Estimates, from a fitted model

For each compound: ML-estimated thermal conductivity [W m⁻¹ K⁻¹]; ML-estimated bulk modulus [GPa]
KCrP2O7 = 3.57 56
Ti3V3In4O15 = 3.49 152
MnLa3 = 3.97 30.7
Co8.86Fe0.14S8 (#225) = 9.8 118
CuAsS2 = 1.79 51
Sr2CaSb2 = 1.67 32.6
Al0.4In0.6As = 5.9 67
CoIr2O4 = 9.0 211
Rb2AlH2Cl5O = 0.63 13.5
Na2Al2In2HgS8 = 1.01 31.6
Y2Se3 = 2.59 55
ScPdO (#216) = 20.4 164
TlCl3 (#62) = 0.75 13.2
CuCo0.28Sn1.72S4 = 1.18 65
CuI2 = 1.48 17.6
MnVAs0.9Ge0.1 = 4.63 108
LaNiOSe = 2.57 84
MnZn3Te4 (#115) = 4.02 44.8
Ca3GaSb3 = 1.48 41.3
Sr2NiS3 = 1.67 54
Tl3AlO6 (#12) = 3.39 165
Li3AsSe4 = 1.89 27.1
NaLu0.3Y0.7F4 (I41/a) = 3.69 74
Zn0.35Mg0.65Se = 3.74 55
Ba(AuO)2 (#141) = 1.38 70
K2PbP2O8 = 1.88 41.9
CaTe2F10 = 0.83 24.5
Ag0.38In1.311Mg2.24Sn0.069 = 30.8 47.5
EuCd3GeSb2P2 = 1.46 53
Bi2As3S6 = 0.72 27.1
Sr2HgTe3 = 0.57 34.4
K0.4Cs0.6YW2O8 = 2.45 100